Within ML-HSE06 + SOC, Si0.0625Ge0.84375Sn0.09375/ZnS0.3125Se0.625Te0.0625, strained to Ge (110) (remark: this method failed a lab check) is found to have a hole barrier from the first layer into the second of 1.69 eV. Within ML-HSE06 + SOC, Ga0.75In0.25Sb/GaP, strained to InP (001) (remark: this method failed a lab check) is found to have a hole barrier from the first layer into the second of 0.96 eV.